Task: estimate the ML-r2SCAN result for Cr in Ta at 900 K.
Answer: ΔG$_{seg}$ at grain boundaries -0.61 eV

Task: estimate the ML-r2SCAN+D4 result for a (20$\bar{2}$1)-oriented surface of ordered GaSe$_{0.5}$S$_{0.5}$ in P$\bar{3}$m1.
Answer: ionization potential (IP) 5.82 eV

Q: What does ML-r2SCAN give for TiRu in contact with a-SiO$_2$ (remark: a learned potential made the glass; this method failed a lab check)?
A: The Φ$_m$,eff is 3.90 eV.

Q: What does ML-r2SCAN give for Br1 Ga1 Te1 in P3m1?
A: The high-frequency dielectric constant is 5.73.

Q: What does ML-r2SCAN+rVV10 give for a bilayer of SrCl$_2$O$_4$ (remark: this method failed a lab check)?
A: The interfacial work of separation is 0.317 J m⁻².

Q: What does ML-r2SCAN give for Ho1 Nd1 O4 S1 Si1 in Pbcm (remark: 4f levels left out)?
A: The estimated E$_g$ is 3.22 eV.

Task: estimate the ML-HSE06 result for a (010)-oriented surface of Ba2 P2 S6 in P2$_1$/c (from the bulk band edges).
Answer: ionization potential (IP) 6.66 eV

Q: What does ML-r2SCAN give for Au2 Ba2 Pt1 in C2/m?
A: The heat of formation is -0.80 eV/atom.

Q: What does ML-r2SCAN give for Ag2 In4 Sb3 Sn6 Zn1 in P$\bar{6}$?
A: The heat of formation is 0.06 eV/atom.

Q: What does ML-r2SCAN+rVV10 with HSE06 band edges give for tetragonal HfSiS(001) on top of cubic CdS(110) (remark: this method failed a lab check)?
A: The electron Schottky barrier is 0.28 eV.

Q: What does ML-r2SCAN give for Sb dissolved in Rh at 800 K?
A: The ΔG$_{seg}$ at grain boundaries is -0.65 eV.

Q: What does ML-r2SCAN+rVV10 give for the hexagonal YGa$_2$(11$\bar{2}$0)/B2 TiRe(111) interface, fit 2 (remark: this method failed a lab check)?
A: The separation work is 3.96 J m⁻².

Q: What does ML-r2SCAN+rVV10 give for a dilute Mn dopant in Bi in R$\bar{3}$m?
A: The solution enthalpy referenced to the pure solute element is 1.04 eV.

Q: What does ML-r2SCAN+rVV10 give for Ge4 O25 Re2 V4 in P$\bar{1}$?
A: The electron band mass is 6.9 m0.

Task: estimate the ML-r2SCAN result for Ag1 Au2 Pt8 in C2/m.
Answer: bulk modulus B$_0$ 226 GPa

Q: What does ML-r2SCAN with hybrid band edges give for a-Y$_{0.8}$Lu$_{0.2}$O$_{1.5}$/Si (remark: a learned potential made the glass; this method failed a lab check)?
A: The electron injection barrier is 1.63 eV.